Formula; Space group; Case; Theory; Remark; Result
SnNbO₄; Cm, #8; Gaᵢ center; an ML model of the study of a defect (r²SCAN, against HSE06's band edges); further charges may be stable; formation energy of the defect with the Fermi level at mid-gap, under growth conditions that favour it 0.79 eV
K₂Cu(SO₄)₂·6H₂O (0 1 0); P2₁/c, #14; from the bulk band edges; ML-r2SCAN; -; ionization potential 5.82 eV